B2P2O7F2 (space group No. 2) by ML-HSE → predicted VBM–CBM gap 9.1 eV
Rb3Sn(Fe12Br12)Br3 (space group No. 146) by ML-HSE → predicted VBM–CBM gap 1.8 eV
Ni3SnSb (space group P-6m2) by ML-HSE → predicted VBM–CBM gap 0.0 eV
SrAl2TeS6 (space group No. 15) by ML-HSE → predicted VBM–CBM gap 2.5 eV
Cr14VS20 (space group No. 12) by ML-HSE → predicted VBM–CBM gap 0.7 eV
Ba15MnTe2P12Pd3 (space group No. 164) by ML-HSE → predicted VBM–CBM gap 0.0 eV
CuNb2O6 (space group No. 44) by ML-HSE → predicted VBM–CBM gap 3.4 eV
Nd2NpSe5 (space group Pnma) by ML-HSE (remark: 4f levels left out) → predicted VBM–CBM gap 1.3 eV
NdNiB5O10 (space group P21/c) by ML-HSE (remark: 4f levels left out) → predicted VBM–CBM gap 5.5 eV
Mg2IrTcO6 (space group No. 2) by ML-HSE → predicted VBM–CBM gap 1.5 eV
Pr3Cu3Sb4 (space group No. 220) by ML-HSE (remark: 4f levels left out) → predicted VBM–CBM gap 0.5 eV
Sn9W4Si4S19 (space group No. 143) by ML-GW (G0W0@HSE06) → predicted VBM–CBM gap 1.5 eV
Pb2Mn3O8 (space group No. 12) by ML-DD-r2SCANH with spin-orbit coupling → predicted VBM–CBM gap 2.3 eV
Sc2AlIn3Sb6 (space group No. 26) by ML-HSE → predicted VBM–CBM gap 0.7 eV
Hf2TiN4 (space group No. 122) by ML-HSE → predicted VBM–CBM gap 1.5 eV
PbLuCd4O7 (space group No. 1) by ML-HSE → predicted VBM–CBM gap 0.9 eV
RbY3Ir2O9 (space group P21) by ML-HSE → predicted VBM–CBM gap 1.3 eV
C6ZrO8 (space group Fm-3m) by ML-HSE → predicted VBM–CBM gap 4.2 eV
AgInZrSe4 (space group No. 74) by ML-HSE → predicted VBM–CBM gap 0.8 eV
NaAcAl2ZnN4 (space group No. 8) by ML-HSE → predicted VBM–CBM gap 2.7 eV
Y24IrCl15 (space group No. 148) by ML-HSEsol → predicted VBM–CBM gap 0.0 eV
Al4Zn6Ga2S15 (space group No. 5) by ML-HSE → predicted VBM–CBM gap 3.7 eV
HfTh2Si3N6O3 (space group No. 146) by ML-HSE → predicted VBM–CBM gap 4.1 eV
BeInGaSe4 (space group I-4) by ML-DD-RSH-CAM with spin-orbit coupling → predicted VBM–CBM gap 2.8 eV
Ca2Si5N8 (space group No. 4) by ML-HSE → predicted VBM–CBM gap 4.8 eV
Ru11ReO48 (space group P1) by ML-HSE → predicted VBM–CBM gap 2.1 eV
Ac2La3Sc2CuMo2O17 (space group No. 14) by ML-HSE → predicted VBM–CBM gap 1.8 eV
Sr7Cu6Ni3Ge5Au3 (space group I4mm) by ML-HSE → predicted VBM–CBM gap 0.0 eV
SrAuSnF7 (space group No. 67) by ML-HSE → predicted VBM–CBM gap 3.0 eV
CuNiS2 (space group No. 160) by ML-GW (G0W0@HSE06) → predicted VBM–CBM gap 0.3 eV
Sr2Ge2Si (space group No. 12) by ML-HSE → predicted VBM–CBM gap 0.0 eV
CsLuW2O8 (space group No. 164) by ML-GW (G0W0@r2SCAN) → predicted VBM–CBM gap 7.6 eV